Surrogate-model predictions

P6_422 TaSi2(10-10)/R-3m LiPb(10-11) stack by estimated r²SCAN+rVV10 → W_sep 1.87 J/m2
Fm-3m Al(111) on P63/mmc BaAgP(0001) by estimated r²SCAN+rVV10 (remark: this method failed a lab check: work of separation) → W_sep 0.63 J/m2
Im-3m Ta(110)/Fm-3m Mg2Sn(111) stack by estimated r²SCAN+rVV10 (remark: this method failed a lab check: work of separation) → W_sep 1.91 J/m2
Fm-3m Co(110) on P4/nmm ZrS(001) by estimated r²SCAN+rVV10 → W_sep 2.17 J/m2
Imm2 Cu2SnTe3(121)/P6/mmm ScB2(11-20) stack by estimated r²SCAN+rVV10 → W_sep 1.82 J/m2
P-3m1 Ti2O(0001) on R-3m B6P(0001) by estimated r²SCAN+rVV10 (remark: this method failed a lab check: work of separation) → W_sep 5.72 J/m2
P6/mmm MgB2(0001)/R-3m RbSmO2(10-14) stack by estimated r²SCAN+rVV10 (remark: this method failed a lab check: work of separation) → W_sep 1.33 J/m2
P4mm BaTiO3(110)/Fd-3m CoCr2O4(110) stack by estimated r²SCAN+rVV10 → W_sep 2.82 J/m2
C2/m MgV2O6(001)/C2/c Nb2O5(001) stack by estimated r²SCAN+rVV10 → W_sep 1.18 J/m2
Pmmn CuTe(001)/Cmce Bi2TeO6(110) stack by estimated r²SCAN+rVV10 (remark: this method failed a lab check: work of separation) → W_sep 0.33 J/m2
Pmmn TaNi3(010)/P6_3/mcm Hf5Ge3(10-11) stack by estimated r²SCAN+rVV10 → W_sep 4.29 J/m2
F-43m GaAs(100) on F-43m CdS(100) by estimated r²SCAN+rVV10 → W_sep 2.21 J/m2
Im-3m Mo(100) on P42/mnm RuO2(110) by estimated r²SCAN+rVV10 → W_sep 5.03 J/m2
Fm-3m Ir(100) on Pnma Sb2S3(100) by estimated r²SCAN+rVV10 (remark: this method failed a lab check: work of separation) → W_sep 2.44 J/m2
R-3m B13C2(01-12)/I-42d MgGeP2(100) stack by estimated r²SCAN+rVV10 (remark: this method failed a lab check: work of separation) → W_sep 2.51 J/m2
Cd(0001)/graphite-structured C(0001) by estimated r²SCAN+rVV10 (remark: this method failed its lab check) → W_sep 0.36 J/m2
I-43m Ca4Al6O13(100)/Fm-3m AgCl(100) stack by estimated r²SCAN+rVV10 → W_sep 0.84 J/m2
Im-3m Na(110)/I4/mcm Ta5Si3(211) stack by estimated r²SCAN+rVV10 → W_sep 1.35 J/m2
I4/mcm Mo5Si3(100)/I4_1md TaP(001) stack by estimated r²SCAN+rVV10 → W_sep 5.02 J/m2
Pm-3m Ni3Ge(111)/Fd-3m C(111) stack by estimated r²SCAN+rVV10 (remark: this method failed a lab check: work of separation) → W_sep 5.53 J/m2
Pm-3m Ni3Si(110)/P4_2/mnm SnO2(101) stack by estimated r²SCAN+rVV10 (remark: this method failed a lab check: work of separation) → W_sep 2.45 J/m2
Fd-3m MgCu2(111)/P-4m2 InGaAs2(100) [zincblende (110)] stack by estimated r²SCAN+rVV10 (remark: this method failed a lab check: work of separation) → W_sep 1.65 J/m2
Pm-3m SrMg(111)/F-43m BeSe(110) stack by estimated r²SCAN+rVV10 (remark: this method failed a lab check: work of separation) → W_sep 0.84 J/m2
R-3c TeO3(10-11) on Fm-3m SrTe(100) by estimated r²SCAN+rVV10 → W_sep 1.64 J/m2
I4/mmm Y2BiO2(103)/Cmcm CrB(010) stack by estimated r²SCAN+rVV10 → W_sep 2.4 J/m2
P2_1 AsS2(100)/P4/nmm Ba2OTe(001) stack by estimated r²SCAN+rVV10 → W_sep 0.44 J/m2
P4/mmm NbIr(101)/P2_12_12_1 BeO2H2(101) stack by estimated r²SCAN+rVV10 (remark: this method failed a lab check: work of separation) → W_sep 1.05 J/m2
Cmcm InPO4(010)/Fm-3m CaO(100) stack by estimated r²SCAN+rVV10 → W_sep 0.72 J/m2
Pm-3m TbMg(100)/P-6m2 MoC(10-10) stack by estimated r²SCAN+rVV10 → W_sep 3.94 J/m2
I4/mcm CuAl2(101) on I4/mmm Y2BiO2(103) by estimated r²SCAN+rVV10 → W_sep 1.39 J/m2
Im-3m W(110)/Pm-3m AuZn(110) stack by estimated r²SCAN+rVV10 → W_sep 3.88 J/m2
Pbcn V2C(010)/P-3c1 Mg4Ta2O9(0001) stack by estimated r²SCAN+rVV10 (remark: this method failed a lab check: work of separation) → W_sep 1.49 J/m2